- C₁₀H₁₈O₄Ca (space group No. 2): ML-r2SCAN+rVV10 formation energy -0.50 eV per atom
- SrHf₂O₅ (space group No. 4): ML-DFT-r2SCAN (remark: without LO-TO splitting) highest zone-center phonon frequency 805 cm⁻¹
- Mg₂Ni₃Sn (space group No. 194), (101̄0) slab: ML-DFT-r2SCAN surface energy 1.40 J/m²
- ZnP₂O₆ (space group No. 12), interstitial Zn: ML-DFT-HSE06 (remark: further charges may be stable) transition level above valence band (0/-1) 5.77 eV
- Fm3̄m Na₂S (110)/Fd3̄m Au₂Zr₂O₇ (110) heterojunction: ML-r2SCAN+rVV10 with HSE06 band edges valence offset (film less substrate) 0.68 eV
- Tl₂TaF₄N₂ (space group No. 12): ML-r2SCAN+rVV10 hole mass 1.97 m_e
- KPaPuO₆ (space group No. 74): ML-DFT-r2SCAN formation energy -3.03 eV per atom
- P (space group No. 64), dilute solid solution of manganese: ML-r2SCAN+rVV10 heat of solution from its element 0.64 eV
- NaGdI4 (space group P-1): ML-DFT-HSE06 electronic permittivity 3.92
- CdF₂ (110)/Nb (110) interface: ML-r2SCAN+rVV10 with HSE06 band edges electron barrier -0.04 eV
- Li₂Bi₂SiSe₆ (space group No. 9): ML-DFT-HSE06 estimated band gap 1.96 eV
- Ga₇GeAs₃S₄ (space group No. 160), (112̄0) slab: ML-r2SCAN+rVV10 surface energy 0.81 J/m²
- BiCoO₄ (space group No. 174): ML-PBEsol+U, on the structure from r2SCAN+U electronic permittivity 10.9
- VB (101)/Ni (001) interface: ML-r2SCAN+rVV10 (remark: this method failed a lab check) work of separation 4.80 J/m²
- Be(0001) on SrO-ended SrTiO3(001) (cubic perovskite structure): ML-r2SCAN+rVV10 with HSE06 band edges electron barrier 1.70 eV
- Y₂Rh₅B₂Sb (space group No. 174): ML-DFT-r2SCAN plasma frequency 2.97 eV
- amorphous Ti₀.₇Ca₀.₃O₁.₇ deposited on GaAs: ML-r2SCAN with hybrid band edges (remark: a learned potential made the glass; this method failed a lab check) electron barrier 1.07 eV
- CdIn₄As₄Se (space group No. 160), interstitial H atom: an ML model of the study of a defect (r2SCAN+rVV10, against HSE06's band edges) (remark: further charges may be stable) defect's formation energy in mid-gap, under the growth that favours it 1.23 eV
- Ta₂C (011̄2)/Pt₃Sn (111) interface: ML-r2SCAN+rVV10 (remark: this method failed a lab check) work of separation 4.07 J/m²
- ZrB12 on GaAs(001): ML-DFT-r2SCAN interface energy 1.57 J/m²
- I222 Ag2BaSnS4(010) on P63/mmc Zr2InN(0001): ML-r2SCAN+rVV10 (remark: this method failed a lab check) work of separation 2.97 J/m²
- GaPa₅ (space group No. 123), (113) slab: an ML model of the study of adsorption in HSE06 (starting from r2SCAN's structures) adsorption energy of O by HSE06 -2.70 eV
- K₂Ba₂Zn₃Sn₃S₁₂ (space group No. 6), (111̄) slab: ML-RPBE adsorption energy of OH by RPBE 0.59 eV
- Cr₆Cu₅Mo₅Ru₂Au₆ (space group No. 65), (131) slab: ML-DFT-r2SCAN work function 4.63 eV